| formula | space group | case | theory | remark | result |
|---|---|---|---|---|---|
| CdZn4Te4Se | Imm2 | aluminum atom occupying a zinc lattice site, in the growth that favours it most | ML-r2SCAN+rVV10 with HSE06 band edges | further charges may be stable | defect formation energy ΔHD,q (q = +1, EF = EV) -0.76 eV |
| CuPtNbO6 | P4_2nm | - | ML-r2SCAN+U | - | resistivity–mean free path product (ρλ) 99 ×10⁻¹⁶ Ω m² |
| Gd6SeO12 | R-3 | - | ML-DFT-r2SCAN | - | energy offset of the next same-spin conduction band 1.44 eV |
| CdS/In0.6875Ga0.3125As0.8125P0.1875 on InP(001) | - | - | ML-HSE06+SOC | - | estimated energy gap of In0.6875Ga0.3125As0.8125P0.1875 0.67 eV |
| calcium pyrovanadate | P-1 | - | ML-DFT-r2SCAN | - | effective LO phonon energy ħω_LO 60.9 meV |
| Hf2TiTaAs4 | P2/m | - | ML-DFT-r2SCAN | - | estimated band gap with SOC 0.00 eV |
| Sr2MnHfO6 | P2_1/c | at 300 K | ML-r2SCAN+U | - | lattice thermal conductivity at a grain size of 100 nm 3.23 W/mK |
| Ca3RhO6 | R-3 | - | ML-DFT-r2SCAN | - | estimated volume deformation potential of the band gap aV -0.30 eV |
| orthorhombic SiSe2(110) on top of Sn2SeO7(010) [Pmn2_1] | - | - | ML-r2SCAN+rVV10 with HSE06 band edges | - | CBO (SiSe2 − Sn2SeO7) 1.98 eV |
| SnInGaTeSe3 | P2_1/c | - | ML-r2SCAN+rVV10 shifted to the HSE06 gap | - | optical birefringence at 589 nm 0.49 |
| Si2IrPt | Fm-3m | - | ML-DFT-r2SCAN | - | absorption cross section per particle volume (C_abs/V) for a small sphere immersed in water, 700 to 1350 nm 7.08 μm²/μm³ |
| Sr6SeTe5 | C2/m | tellurium interstitial, in the growth that favours it most | ML-r2SCAN+rVV10 with HSE06 band edges | further charges may be stable | defect formation energy ΔHD,q (q = +1, EF = EV) 1.73 eV |
| Ba2Ag3In4Ga | Pmna | - | ML-DFT-r2SCAN | - | reflectance (λ = 550 nm) 58.2 % |
| Sr4As2O | Cmce | - | ML-r2SCAN+rVV10 | - | vibrational Helmholtz energy A_vib at 600 K -193 meV per atom |
| Hf2Bi | I4/mmm | - | ML-DFT-r2SCAN | - | ε″ (interband, 0.5 eV) 24.2 |
| Mg15Be6Cr2P6O38 | Pbcn | at 300 K | ML-DFT-r2SCAN | - | median free path ℓ of the phonons that carry heat 60 nm |
| AgGa | P6_3/mmc | - | ML-DFT-r2SCAN | - | resistivity–mean free path product (ρλ) 9.5 ×10⁻¹⁶ Ω m² |
| Ag2HgSiS4 | Pmn2_1 | calcium atom occupying a mercury lattice site, in the growth that favours it most | ML-r2SCAN with HSE06 band edges | further charges may be stable | defect formation energy ΔHD,q (q = 0, EF = EV) 0.26 eV |
| Nb3Mg3O | Fd-3m | - | ML-DFT-r2SCAN | - | elastic constant C44 77.1 GPa |
| Y2Mg15Al2 | R-3m | - | ML-DFT-r2SCAN | - | lightness (L*) 89.5 |
| a-Ti70Si30 (at.%, mass density 2.244 g cm⁻³) | - | - | ML-r2SCAN+rVV10 | a learned potential made the glass; the potential biases the coordination | average atomic coordination 9.2 |
| stannite Cu2CdGeTe4(001) on top of cubic ScNiSb(100) | - | - | ML-r2SCAN+rVV10 with HSE06 band edges | - | CBO (Cu2CdGeTe4 − ScNiSb) -0.28 eV |
| NaFeMo2O8 | C2/c | - | ML-DFT-r2SCAN | - | effective LO phonon energy ħω_LO 60.6 meV |
| AuZrZn11 | C2/m | - | ML-DFT-r2SCAN | - | vF,rms 7.84 ×10⁵ m/s |